# ML estimates for materials that may not exist

Q: What does ML-r2SCAN+rVV10 give for amorphous Na$_{0.38}$Si$_{0.28}$Zr$_{0.22}$Ba$_{0.12}$O$_{0.524}$N$_{0.524}$ (remark: a learned potential made the glass)?
A: The density is 3.91 g/cm³.

Q: What does ML-r2SCAN+rVV10 give for amorphous Si70Zr30 oxynitride with 56% N (remark: a learned potential made the glass)?
A: The density is 3.70 g/cm³.

Q: What does ML-r2SCAN+rVV10 give for amorphous Sb$_{33}$Te$_{37}$Si$_{30}$ (remark: a learned potential made the glass)?
A: The density is 4.98 g/cm³.

Task: estimate the ML-r2SCAN+rVV10 result for amorphous Y94Ta6 oxide (remark: a learned potential made the glass).
Answer: density 5.36 g/cm³

Q: What does ML-r2SCAN+rVV10 give for amorphous 32.5B$_2$O$_3$–57HfO$_2$–10.6TiO$_2$ (mol%) (remark: a learned potential made the glass)?
A: The density is 5.72 g/cm³.

Q: What does ML-r2SCAN+rVV10 give for amorphous Si76Hf24 oxide (remark: a learned potential made the glass)?
A: The density is 3.63 g/cm³.

Task: estimate the ML-r2SCAN+rVV10 result for amorphous Ge$_{27}$P$_{50}$Se$_{23}$ (remark: a learned potential made the glass).
Answer: density 3.72 g/cm³

Task: estimate the ML-r2SCAN+rVV10 result for amorphous Hf37Zr33Al30 oxynitride with 30% N (remark: a learned potential made the glass).
Answer: density 6.73 g/cm³

Q: What does ML-r2SCAN+rVV10 give for amorphous 69.3GeO$_2$–20.9Al$_2$O$_3$–9.8Ga$_2$O$_3$ (mol%) (remark: a learned potential made the glass)?
A: The density is 4.01 g/cm³.

Q: What does ML-r2SCAN+rVV10 give for amorphous 44.1SnO$_2$–42.9ZnO–13In$_2$O$_3$ (mol%) (remark: a learned potential made the glass)?
A: The density is 6.42 g/cm³.

Q: What does ML-r2SCAN+rVV10 give for amorphous 88.3HfO$_2$–8.9B$_2$O$_3$–2.8Al$_2$O$_3$ (mol%) (remark: a learned potential made the glass)?
A: The density is 8.36 g/cm³.

Q: What does ML-r2SCAN+rVV10 give for amorphous As12Ge5S19Te64 (remark: a learned potential made the glass)?
A: The density is 5.04 g/cm³.

Task: estimate the ML-r2SCAN+rVV10 result for amorphous Sn83Hf8Mg9 oxide (remark: a learned potential made the glass).
Answer: density 6.62 g/cm³

Task: estimate the ML-r2SCAN+rVV10 result for amorphous 82.4SiO$_2$–17.6Ga$_2$O$_3$ (mol%) (remark: a learned potential made the glass).
Answer: density 2.80 g/cm³

Q: What does ML-r2SCAN+rVV10 give for amorphous Ge$_{44}$Sb$_{27}$Se$_{29}$ (remark: a learned potential made the glass)?
A: The density is 5.30 g/cm³.

Q: What does ML-r2SCAN give for amorphous Ni$_{51}$B$_{43}$Ta$_6$ (remark: a learned potential made the glass)?
A: The density is 8.45 g/cm³.

Task: estimate the ML-r2SCAN+rVV10 result for amorphous 38SnO$_2$–31ZnO–24SiO$_2$–7GeO$_2$ (mol%) (remark: a learned potential made the glass).
Answer: density 5.09 g/cm³

Q: What does ML-r2SCAN+rVV10 give for amorphous 73.1SiO$_2$–19.4GeO$_2$–7.5Ta$_2$O$_5$ (mol%) (remark: a learned potential made the glass)?
A: The density is 3.22 g/cm³.

Task: estimate the ML-r2SCAN+rVV10 result for amorphous Ge$_{30}$As$_{11}$Se$_{59}$ (remark: a learned potential made the glass).
Answer: density 4.33 g/cm³

Q: What does ML-r2SCAN+rVV10 give for amorphous Ti43Zr36La21 oxide (remark: a learned potential made the glass)?
A: The density is 5.10 g/cm³.

Q: What does ML-r2SCAN+rVV10 give for amorphous 58.1In$_2$O$_3$–29.1WO$_3$–12.8Al$_2$O$_3$ (mol%) (remark: a learned potential made the glass)?
A: The density is 6.53 g/cm³.

Q: What does ML-r2SCAN+rVV10 give for amorphous 65.6SiO$_2$–30.2GeO$_2$–4.2Al$_2$O$_3$ (mol%) (remark: a learned potential made the glass)?
A: The density is 2.68 g/cm³.

Q: What does ML-r2SCAN+rVV10 give for amorphous 71.2ZrO$_2$–13Bi$_2$O$_3$–15.8HfO$_2$ (mol%) (remark: a learned potential made the glass)?
A: The density is 6.85 g/cm³.

Q: What does ML-r2SCAN+rVV10 give for silicon boron zirconium oxynitride glass (B/(Si+B+Zr) = 0.39, Zr/(Si+B+Zr) = 0.17, N/(N+O) = 0.09) (remark: a learned potential made the glass)?
A: The density is 2.69 g/cm³.